Surrogate-model predictions.

Within ML-HSE06 with spin–orbit coupling, the junction between In0.875Al0.125As0.1875P0.8125 and In0.625Al0.375As0.625P0.375 (substrate: InP(001)) (remark: this method failed a lab check) is found to have a hole barrier from the first layer into the second of -0.08 eV.
the junction between Ge0.15625Si0.84375 and Ge (substrate: Si0.96875Sn0.03125(001)) was studied in ML-HSE06 with spin–orbit coupling (remark: this method failed a lab check), where its hole barrier from the first layer into the second equals -0.89 eV.
Within ML-HSE06 with spin–orbit coupling, the junction between Ga0.5Al0.5N and In0.1875Al0.1875Ga0.625N (substrate: GaN(0001)) (remark: this method failed a lab check) is found to have a hole barrier from the first layer into the second of -0.40 eV.
the junction between In0.0625Ga0.9375As0.125P0.875 and Al0.875In0.125As (substrate: Ge(110)) was studied in ML-HSE06 with spin–orbit coupling (remark: this method failed a lab check), where its hole barrier from the first layer into the second equals 0.12 eV.
Si0.4375Ge0.5625/Si0.78125Ge0.21875 on Si(001) was studied in ML-HSE06 with spin–orbit coupling (remark: this method failed a lab check), where its hole barrier from the first layer into the second equals 0.36 eV.
Within ML-HSE06 with spin–orbit coupling, the junction between Al0.875Ga0.125As0.875P0.125 and AlAs (substrate: Ge(110)) (remark: this method failed a lab check) is found to have a hole barrier from the first layer into the second of 0.03 eV.
Within ML-HSE06 with spin–orbit coupling, the junction between InP0.5625As0.4375 and Mg0.5625Cd0.4375Se (substrate: InP(110)) (remark: this method failed a lab check) is found to have a hole barrier from the first layer into the second of 1.14 eV.
Within ML-HSE06 with spin–orbit coupling, In0.375Ga0.625As0.75N0.25/GaAs on GaAs(001) (remark: this method failed a lab check) is found to have a hole barrier from the first layer into the second of 0.15 eV.